These calculated values have been blurred a little, so none is exact

approximate HSE06 run on h-BN [P63/mmc, hexagonal], nearest-neighbor C_B–N_B pair finished: binding energy (positive if they attract) (C_B(+1) + N_B(0) → C_B–N_B(+1)) = 0.02 eV
approximate HSE06 run on zinc-blende InP, nearest-neighbor S_P–Si_In pair finished: binding energy (positive if they attract) (Fermi level at the valence band's top) = -0.74 eV
approximate HSE06 run on B1 MgO, nearest-neighbor Al_Mg–N_O pair finished: transition level above valence band (+2/+1) = 0.74 eV
approximate HSE06 run on InGaZnO4 [P2/m, monoclinic], nearest-neighbor F_i–F_i pair, long-range-ordered alloy (remark: F_i can rearrange into a lower defect) finished: binding energy (positive if they attract) (F_i(0) + F_i(0) → F_i–F_i(0)) = 2.9 eV
approximate HSE06 run on monoclinic ZrO2 [P21/c], Mg on Zr's site next to Mg on Zr's site (remark: the host may rearrange around Mg_Zr–Mg_Zr(-1)) finished: transition level above valence band (-1/-2) = 1.75 eV
approximate HSE06 run on β-Ga2O3 [C2/m], C on O's site next to Fe on Ga's site (remark: the host may rearrange around C_O–Fe_Ga(+6); C_O–Fe_Ga(+6) may not be converged; C_O(+5) may not be converged) finished: binding energy (positive if they attract) (C_O(+5) + Fe_Ga(+1) → C_O–Fe_Ga(+6)) = 2.19 eV
approximate HSE06 run on Si-I, nearest-neighbor C_Si–V_Si pair finished: binding energy (positive if they attract) (C_Si(0) + v_Si(0) → C_Si–v_Si(0)) = 0.39 eV
approximate HSE06 run on HfO2 [P21/c, monoclinic], K diffusing interstitially, monoclinic, 1+ charge state finished: migration barrier (along [0 1 0]) = 2.27 eV
approximate HSE06 run on wurtzite ZnO [P63mc, hexagonal], nearest-neighbor Ga_Zn–S_O pair finished: binding energy (positive if they attract) (between neutral defects) = -0.39 eV
approximate HSE06 run on Si2N2O [Cmc21, orthorhombic], Cu diffusing interstitially, orthorhombic, 1+ charge state finished: migration barrier (along [0 0 1]) = 0.2 eV
approximate HSE06 run on CaF2 [Fm-3m], La on Ca's site next to Y on Ca's site finished: binding energy (positive if they attract) (La_Ca(+1) + Y_Ca(+1) → La_Ca–Y_Ca(+2)) = -1 eV
approximate HSE06 run on rhombohedral LaAlO3 [R-3c], Mg on Al's site next to Mg on Al's site (remark: the host may rearrange around Mg_Al–Mg_Al(+1); the host may rearrange around Mg_Al–Mg_Al(0)) finished: transition level above valence band (+1/0) = 0.93 eV
approximate HSE06 run on θ-Al2O3, nearest-neighbor N_O–V_Al pair (remark: N_O–v_Al(-3) may not be converged; N_O–v_Al can rearrange into a lower defect; v_Al(-3) may not be converged) finished: binding energy (positive if they attract) (N_O(0) + v_Al(-3) → N_O–v_Al(-3)) = 0.23 eV
approximate HSE06 run on zinc-blende GaP [F-43m], Te on P's site next to Zn on Ga's site finished: binding energy (positive if they attract) (between neutral defects) = 2.33 eV
approximate r2SCAN run on TiC [Fm-3m], Ni migration by the vacancy mechanism, rock-salt, on Ti's site, paired with a vacancy of Ti (remark: The search reached its limit of time before it had tried every likely hop, so a lower path is likelier than usual; The C atoms round a vacancy of Ti can bond to each other in many ways, of which a search meets only some) finished: migration barrier (in all three dimensions) = 5.73 eV
approximate HSE06 run on 4H-SiC [P63mc, hexagonal], nearest-neighbor Be_Si–Be_Si pair (remark: Be_Si–Be_Si(0) may not be converged; Be_Si–Be_Si can rearrange into a lower defect) finished: binding energy (positive if they attract) (between neutral defects) = 0.28 eV
approximate HSE06 run on hexagonal La2O3, nearest-neighbor Al_La–Sr_La pair finished: transition level above valence band (0/-1) = 0.41 eV
approximate HSE06 run on hafnon (HfSiO4), nearest-neighbor Al_Si–V_O pair finished: binding energy (positive if they attract) (Al_Si(-1) + v_O(-1) → Al_Si–v_O(-2)) = -0.63 eV
approximate r2SCAN run on SiO2 [P3221], Fe migration by the interstitial mechanism, α-quartz, charge +1, unpaired electrons: 3 finished: migration barrier (along [0 0 1]) = 0.31 eV
approximate HSE06 run on wurtzite GaN [P63mc, hexagonal], nearest-neighbor As_N–Li_i pair finished: binding energy (positive if they attract) (Fermi level at mid-gap) = 0.04 eV
approximate HSE06 run on 2H-WSe2 [P63/mmc, hexagonal], nearest-neighbor Cl_Se–H_i pair finished: binding energy (positive if they attract) (Cl_Se(0) + H_i(0) + e⁻ → Cl_Se–H_i(-1)) = 0.83 eV
approximate HSE06 run on HfZrO4 [Pc, monoclinic], nearest-neighbor W_Hf–H_i pair, long-range-ordered alloy finished: binding energy (positive if they attract) (W_Hf(-1) + H_i(-1) → W_Hf–H_i(-2)) = 0.42 eV
approximate HSE06 run on zinc-blende GaAs [F-43m, cubic], nearest-neighbor Ga_As–Mg_Ga pair finished: transition level above valence band (0/-1) = -0.06 eV
approximate HSE06 run on ZnSe [F-43m, cubic], N diffusing interstitially, zinc-blende, neutral charge state, unpaired electrons: 1 finished: migration barrier (in all three dimensions) = 1.57 eV
approximate r2SCAN run on BAs [F-43m, cubic], H diffusing interstitially, zinc-blende, 1+ charge state finished: migration barrier (in all three dimensions) = 1.01 eV
approximate HSE06 run on wurtzite AlN [P63mc, hexagonal], nearest-neighbor O_N–Sc_Al pair finished: transition level above valence band (+1/0) = 4.55 eV
approximate HSE06 run on GeO2 [P3121], He migration by the interstitial mechanism, α-quartz, charge 0 finished: migration barrier (along [0 0 1]) = 0.61 eV
approximate HSE06 run on bixbyite In2O3, nearest-neighbor Ge_In–H_i pair finished: binding energy (positive if they attract) (Fermi level at the conduction band's bottom) = -0.31 eV
approximate HSE06 run on 2H-MoS2 [P63/mmc, hexagonal], nearest-neighbor O_S–P_S pair finished: binding energy (positive if they attract) (between neutral defects) = -0.03 eV
approximate HSE06 run on Sc2O3 [Ia-3, cubic], H diffusing interstitially, bixbyite, 1+ charge state finished: migration barrier (in all three dimensions) = 1.26 eV
approximate HSE06 run on β-Si3N4, nearest-neighbor B_Si–Hf_Si pair (remark: some electrons of B_Si–Hf_Si(-3) may be the host's own; some electrons of Hf_Si(-2) may be the host's own) finished: binding energy (positive if they attract) (Fermi level at the conduction band's bottom) = -0.56 eV
approximate HSE06 run on ZrSiO4 [I41/amd, tetragonal], N_O (remark: the host may rearrange around N_O(+4)) finished: transition level above valence band (+4/+2) = 0.83 eV